# Estimates from a network trained on simulations (not simulated directly)

## Nb$_3$Sb on top of Si(111), with Zr segregation
ML-r2SCAN meta-GGA results
interfacial energy σ: 0.22 J/m^2

## Hf$_3$Rh$_5$ on top of In$_2$AsP(110)
ML-r2SCAN meta-GGA results
interfacial energy σ: 0.63 J/m^2

## HfC on top of SiGe(100)
ML-r2SCAN meta-GGA results
interfacial energy σ: 1.31 J/m^2

## ZrGa on top of GaSb(100)
ML-r2SCAN meta-GGA results
interfacial energy σ: 0.52 J/m^2

## In on top of GaSb(110)
ML-r2SCAN meta-GGA results
interfacial energy σ: 0.25 J/m^2

## Lu$_3$Si$_5$ on top of β-Ga$_2$O$_3$(-201)
ML-r2SCAN meta-GGA results
interfacial energy σ: -4.18 J/m^2

## Au$_2$Ga on top of β-Ga$_2$O$_3$(010)
ML-r2SCAN meta-GGA results
interfacial energy σ: 0.99 J/m^2

## ScNiGa$_2$ on top of GaN(0001)
ML-r2SCAN meta-GGA results
interfacial energy σ: 0.52 J/m^2